ML-r2SCAN+rVV10 with HSE06 band edges gives the Ta₂O₅(110)–Fe(110) interface an electron barrier of 1.3 eV.

ML-r2SCAN+rVV10 with HSE06 band edges gives the SrF₂(111)–Mg(0001) interface an electron barrier of 2.1 eV.

ML-r2SCAN+rVV10 with HSE06 band edges predicts that the SrF₂(111)–Pt(111) interface has an electron barrier of 4.7 eV.

ML-r2SCAN+rVV10 with HSE06 band edges gives the Ta₂O₅(110)–TiN(001) interface an electron barrier of 1.0 eV.